{"formula": "non-crystalline 60.4SiO2·35.4MgO·4.2Li2O", "xc": "ML-r2SCAN with HSE06's shift", "remark": "a learned potential made the glass; this method failed a lab check", "estimated Tauc gap [eV]": 6.13}